Surrogate-model predictions

crystal	method	W_sep [J m⁻²]
CdZnTe₂(100) (P-4m2) [zincblende (110)] grown on ZnO(0001)B (P6₃mc)	surrogate r2SCAN+rVV10	0.88
Ti₆O(0001) (P-31c) grown on Bi₄Se₃(0001) (R-3m)	surrogate r2SCAN+rVV10	2.96